Estimates, from a fitted model

For each compound: ML-estimated elastic constant C11 [GPa]; ML-estimated thermal conductivity [W/(cm K)]; ML-estimated volume per atom [Å³]; ML-estimated hardness H [GPa]; ML-estimated Debye temperature θ_D [K]
Ge0.43Sn0.57 = 86, 0.070, 28.8, 3.81, 250
BaNaCrClF5 = 66, 0.0139, 15.99, 2.54, 300
DyCu4.38Ga7.62 = 168, 0.302, 15.36, 6.3, 350
Pr2Ti1.2Zr0.8O7 = 290, 0.0152, 13.02, 10.2, 490
Cd2Ge = 90, 0.121, 22.7, 2.08, 230
Na3LiS2O8 = 73, 0.0170, 12.18, 2.04, 440
RbCu2NiCl7 = 39.4, 0.0097, 23.4, 1.57, 170
V0.58Ti0.42 = 161, 0.130, 15.36, 3.55, 300
YFeCl5 = 42.7, 0.0117, 25.5, 1.27, 220
Te4Mo2.82W0.18 = 64, 0.0243, 24.6, 2.31, 150
LuMn2Cu2 = 129, 0.212, 16.42, 3.94, 270
ScRu2As2 = 257, 0.123, 15.82, 5.8, 330
Zr0.6Nb0.4C0.93 = 503, 0.287, 12.30, 27.3, 700
Nb0.7Mo0.3 = 305, 0.66, 17.16, 2.93, 320
La0.7Sm0.3 = 47.1, 0.083, 35.9, 0.56, 150
Ca2Sn3Ni = 99, 0.163, 24.4, 3.27, 250
MnNi2N2C = 250, 0.127, 9.67, 8.8, 480
Ce2Ti2HgO8 = 224, 0.0150, 13.23, 7.3, 380
Cs2SnF6 = 33.8, 0.0168, 19.76, 0.95, 170
ErSnIr2 = 237, 0.237, 18.08, 5.5, 250
Nb0.95N0.05C0.87 = 636, 0.472, 11.07, 21.0, 760
YSe0.2S0.8 = 226, 0.246, 21.2, 4.11, 310
ZrC0.8648N0.0752 (Fm-3m) = 458, 0.270, 13.21, 25.4, 680
Ag2SeI6 = 25.9, 0.00407, 35.1, 0.76, 120